We used a machine-learned model to estimate what the named method would give for every value below; these are not calculations or measurements. Some random noise has been added.

ML-predicted r2SCAN relaxed separation work (lower of the values for leaving the impurity on the film or on the substrate) for the Cu(111)/Ru-ended RuSi(111) (caesium chloride structure) interface after the addition of Cl at an areal density of 5.9 nm^-2 (remark: not checked against measurements): 0.47 J/m2.
The ML-predicted r2SCAN prediction for the separation energy per unit area (after relaxation, impurity kept on the side that minimizes the energy) of the Pt3Sn(111)/rock salt-type TiC(001) stack with 9.3e14 H atoms per square centimetre between the layers (remark: not checked against measurements) is 1.1 J/m2.
Evaluating the relaxed separation energy per unit area for Bi(0001) bonded to MoSi2(110) (molybdenum disilicide structure) with 11.3 atoms of Ti per square nanometre in between (remark: this method has passed no lab check, and failed one on pairs that react) with ML-predicted r2SCAN+rVV10 gives 2.9 J/m².
With the ML-predicted r2SCAN functional, the work of separation (relaxed, with the impurity staying on whichever surface gives the lower energy) for the Co(0001)/delafossite-type PtCoO2(01-12) stack with H at a coverage of 0.69 ML between the layers (remark: not checked against measurements) works out to 1.12 J/m².
System: a layer of Au(111) on a substrate of zircon-type YVO4(100) with 3.4 atoms of N per square nanometre sandwiched between them (remark: this method failed a lab check: a work of adhesion's change between two substrates); functional: ML-predicted r2SCAN+rVV10; separation energy per unit area (after relaxation, impurity kept on the side that minimizes the energy): about 0.4 J/m2.
Our ML-predicted r2SCAN+rVV10 estimate of the relaxed film-substrate work of separation for an overlayer of Bi(0001) on Mo-ended rhombohedral MoB2-type MoB2(0001) with O impurities at 6.4e14 cm⁻² at the buried interface (remark: this method has passed no lab check, and failed one on pairs that react) is 0.6 J/m².
With exchange and correlation described by ML-predicted r2SCAN, the relaxed work of separation (cost per unit area of detaching the film, with the impurity on the more favourable face) for NiAl(110) on Y-ended YB2(11-21) (aluminium diboride structure) with Cl at a coverage of 0.79 ML trapped beneath the film (remark: not checked against measurements) is about 0.0 J/m2.
As for Bi(0001) on Ti2N(101) (anti-rutile structure) with a sheet density of 9.7e14 B atoms per cm² trapped beneath the film (remark: this method has passed no lab check, and failed one on pairs that react), the relaxed separation energy per unit area with ML-predicted r2SCAN+rVV10 comes out at 1.2 J/m².
The ML-predicted r2SCAN interfacial work of separation for a layer of Ni(111) on a substrate of monoclinic tungsten trioxide-type WO3(010) with F at 0.43 monolayer coverage sandwiched between them (remark: not checked against measurements) is about 0.6 J/m².
As for ZrC(001) (rock salt structure) covered first with 11.8 atoms/nm² of Cl and then with In(101) (remark: not checked against measurements), the interfacial work of separation (both surfaces relaxed, impurity retained by the one that binds it more strongly) with ML-predicted r2SCAN comes out at about 0.5 J/m2.
Applied to the interface between NiAl(110) and N-ended tungsten carbide-type TaN(10-12) containing 5.8e14 atoms/cm² of F (remark: this method has passed no lab check, and failed one on pairs that react), ML-predicted r2SCAN+rVV10 gives the relaxed separation work as 0.86 J/m2.
With exchange and correlation described by ML-predicted r2SCAN, the relaxed separation work for a film of Sn(100) on LiNbO3(11-20) (lithium niobate structure) with C at 5.7 atoms per nm² at the interface (remark: not checked against measurements) is about 0.1 J/m².
The relaxed separation energy per unit area for Nb(110)/fluorite-type CaF2(111) with O at an areal density of 3.1 nm^-2 between film and substrate (remark: not checked against measurements), according to ML-predicted r2SCAN, is about 0.7 J/m².
The ML-predicted r2SCAN result for the relaxed interfacial work of separation of the Sn(100)/β-gallia-type Ga2O3(100) boundary decorated with F at 2.4 atoms per nm² (remark: not checked against measurements) is about 0.1 J/m2.
Within ML-predicted r2SCAN+rVV10, the work of separation for an overlayer of W(110) on B-type pentoxide-type Nb2O5(111) with a sheet density of 7.9e14 F atoms per cm² at the buried interface (remark: this method failed a lab check: a work of adhesion's change between two substrates) comes to about 0.9 J/m².
As for fluorite-type CoSi2(111) coated with Bi(0001), with 8.2 atoms of O per square nanometre at the boundary (remark: not checked against measurements), the relaxed work of separation with ML-predicted r2SCAN comes out at 0.12 J/m2.
Property: relaxed work of adhesion; system: quartz-type SiO2(0001) coated with Co(0001), with H at 0.23 monolayer coverage at the boundary (remark: this method failed a lab check: a work of adhesion's change between two substrates); ML-predicted r2SCAN+rVV10 value: 0.3 J/m2.
Modelling an interface holding Cl impurities at 3.2e14 cm⁻² between Ag(001) and In2O3(0001) (corundum structure) (remark: not checked against measurements) with ML-predicted r2SCAN, one finds that the interfacial work of separation is about 0.2 J/m².
